* AgCuCdSiTe4 [#82], lithium at the cadmium position: ML-HSE06 (remark: further charges may be stable) transition level above valence band (0/-1) 0.05 eV
* Ag2GaAlTe4 [#82], iron at the gallium position: ML-DD-RSH-CAM (remark: further charges may be stable) transition level above valence band (0/-1) 0.45 eV
* Bi3Sc5Se12 [#12], selenium antisite on the scandium site: ML-r2SCAN with HSE06 band edges (remark: further charges may be stable) transition level above valence band (0/-1) 0.59 eV
* lanthanum diarsenide (LaAs2) [#14], silicon at the arsenic position: ML-r2SCAN+rVV10 with HSE06 band edges (remark: further charges may be stable) transition level above valence band (0/-1) 0.12 eV
* hafnium dioxide (HfO2) [#136], phosphorus at the oxygen position: ML-r2SCAN with HSE06 band edges (remark: further charges may be stable) transition level above valence band (0/-1) 2.94 eV
* C6H4N4O3Ca [P21/c], H vacancy: ML-HSE06 (remark: further charges may be stable) transition level above valence band (0/-1) 2.88 eV
* Li2Mg2(SO4)3 [#60], chlorine at the oxygen position: ML-r2SCAN with HSE06 band edges (remark: further charges may be stable) transition level above valence band (0/-1) 3.96 eV
* NaSnSe2 [#2], phosphorus at the selenium position: ML-HSE06 (remark: further charges may be stable) transition level above valence band (0/-1) 0.82 eV
* Cu3NbS4 [P-43m], P on S's site: ML-HSE06 (remark: further charges may be stable) transition level above valence band (0/-1) 0.92 eV
* molybdenum(IV) sulfide (MoS2) [#194], antimony at the sulfur position: ML-HSE06 (remark: further charges may be stable) transition level above valence band (0/-1) 0.17 eV
* In2Ga2Se3S3 [#6], indium monovacancy: ML-HSE06 (remark: further charges may be stable) transition level above valence band (0/-1) 0.79 eV
* ZnInAlO4 [#63], nitrogen at the oxygen position: ML-DD-RSH-CAM (remark: further charges may be stable) transition level above valence band (0/-1) 2.54 eV
* Ca3Si8P14 [P21/c], N on P's site: ML-r2SCAN with HSE06 band edges (remark: further charges may be stable) transition level above valence band (0/-1) 1.54 eV
* Ni3WN4 [#31], nitrogen monovacancy: ML-DD-RSH-CAM (remark: further charges may be stable) transition level above valence band (0/-1) 1.98 eV
* CaZnSi2O6 [C2/c], Al on Si's site: ML-r2SCAN with HSE06 band edges (remark: further charges may be stable) transition level above valence band (0/-1) 1.39 eV